Surrogate-model predictions

Compound & Functional & Ideal work of separation [J m⁻²] \\
\hline
CdZnTe2(100) [zincblende (110)] on top of KI(110) & surrogate r2SCAN+rVV10 & 0.21 \\